## Al5As2PTe3 in Pmm2
ML-r2SCAN meta-GGA results
maximum clamped-film piezoelectric constant e_31,f: 0.11 C m⁻²

## Ba5Sr2Zn8Pt6Au4 in C2/m
ML-r2SCAN meta-GGA results
elastic stiffness C12: 47 GPa

## Ag2BiSnO4 in P2/m
ML-r²SCAN+rVV10 results
density of states at the Fermi energy including spin-orbit interaction: 0.14 per eV per atom

## Mg2MnPd3 in C2/m
ML-r2SCAN meta-GGA results
atomization energy per atom: 3.8 eV/atom

## SrLaAg3 in Cmcm
ML-r2SCAN meta-GGA results
intensity reflection coefficient at 633 nm: 66 %

## Ta4CrWC5N5 in P-62m
ML-r2SCAN meta-GGA results
magnitude of the spin polarisation of the Fermi-level density of states: 4 %

## ScSb3O6 in P21
ML-r²SCAN+rVV10 results
n-type DOS effective mass: 1.6 m₀

## Sr2SnGeSe4 in P2/m, at 300 K
ML-r2SCAN meta-GGA results
anharmonic phonon line width in % of frequency (heat-capacity-weighted average): 7.1